Approximate values from a learned model for possibly hypothetical materials (not first-principles results)

Mg2AgAu4Al (No. 166), neutral Ag vacancy defect (VAg), Ag-rich by ML-r²SCAN -> formation energy E_f 0.3 eV
amorphous As55Te45 by ML-HSE (remark: a learned potential made the glass) -> estimated bandgap without tail states 1.4 eV
Hg3MgS4 (P-43m), Ga on Mg's site, in the growth that favours it most by ML-r2SCAN+rVV10 with HSE06 band edges (remark: further charges may be stable) -> midgap formation energy -0.6 eV
Ca2Pt3 (No. 71), (101) slab by ML-RPBE -> H adsorption energy (RPBE) -0.5 eV
amorphous Ge29Si15Te56 by ML-r2SCAN+D3 (remark: a learned potential made the glass) -> form. energy 0.1 eV/atom
RbCu2VS4 (No. 40), Mo substituting for vanadium (Mo_V) by ML-r2SCAN with HSE06 band edges (remark: further charges may be stable) -> ε(+/0) − E_v 1.3 eV
Pt3Sn contact to c-BN(110) by ML-r2SCAN with HSE06 band edges (remark: this method failed a lab check) -> Schottky barrier height for electrons 2.8 eV
InSe monolayer on a RhTe2 electrode by ML-r2SCAN+rVV10 with HSE06 band edges (remark: this method failed a lab check) -> Schottky barrier height for electrons 0.9 eV